Calculated results with some random noise added

When the C_S-V_W associate in 2H-WS2 in P6_3/mmc, #194 is calculated with approximate HSE06, the E(0/-) - E_VBM is 0.54 eV.

We ran approximate HSE06 on the Ga_Al-Hf_Al associate in AlN (aluminum nitride) and found that its E(+/0) - E_VBM is 5.19 eV.